Machine-learning estimates, not calculations

Task: estimate the surrogate r²SCAN+rVV10 result for NiGe (101) (Pnma) on top of ScPt (110) (Pm3̄m).
Answer: work of separation 2.66 J/m²